Surrogate-model predictions for real and hypothetical materials.

ML-r²SCAN run on ZnCrGeOs (P63/mmc) finished: interband ε2 (1 eV) = 27
ML-r²SCAN run on HfPdGa2 (Pnma) finished: interband ε2 (1 eV) = 31
ML-r²SCAN run on La3Ag2Al (P4/mmm) finished: interband ε2 (1 eV) = 37
ML-r²SCAN run on ScIn6AgAu24 (P4/mmm) finished: interband ε2 (1 eV) = 30
ML-r²SCAN run on Ca2MgPd3Sb4 (P-4m2) finished: interband ε2 (1 eV) = 21
ML-r²SCAN run on In4RhGaO (P42/m) finished: interband ε2 (1 eV) = 33
ML-r²SCAN run on SrGa3Ge (Imma) finished: interband ε2 (1 eV) = 35
ML-r²SCAN run on Sm2CuGe2 (P4/mbm) finished: interband ε2 (1 eV) = 19
ML-r²SCAN run on La2Ga6Cu3Pd3Rh (F222) finished: interband ε2 (1 eV) = 38
ML-r²SCAN run on LuNiPd3 (P2/m) finished: interband ε2 (1 eV) = 38
ML-r²SCAN run on HfTiCr6 (P-6m2) finished: interband ε2 (1 eV) = 30
ML-r²SCAN run on Sc2V4Ga15AgPd2 (P4/nmm) finished: interband ε2 (1 eV) = 35
ML-r²SCAN run on ScZnGa4 (Immm) finished: interband ε2 (1 eV) = 55
ML-r²SCAN run on Ca4Ag5Sn3 (Cm) finished: interband ε2 (1 eV) = 26
ML-r²SCAN run on Ga2Ru2Bi (P4/mbm) finished: interband ε2 (1 eV) = 29
ML-r²SCAN run on ScCoNiAl (F-43m) finished: interband ε2 (1 eV) = 22
ML-r²SCAN run on Sr2CaPd7B2 (R-3m) finished: interband ε2 (1 eV) = 37
ML-r²SCAN run on Ca2Pt4SbGa3 (P-4m2) finished: interband ε2 (1 eV) = 45
ML-r²SCAN run on La4PtAg3 (P4/mmm) finished: interband ε2 (1 eV) = 19
ML-r²SCAN run on Np2CaLaO4 (P2/m) finished: interband ε2 (1 eV) = 15
ML-r²SCAN run on PtV6Ga2 (Immm) finished: interband ε2 (1 eV) = 43
ML-r²SCAN run on Hf6PtSb2 (P-62m) finished: interband ε2 (1 eV) = 29
ML-r2SCAN+rVV10 run on La3AsTe2 (Immm) finished: interband ε2 (1 eV) = 2.0
ML-r²SCAN run on Y14IrPt7Pb7Au8 (P4/nmm) finished: interband ε2 (1 eV) = 28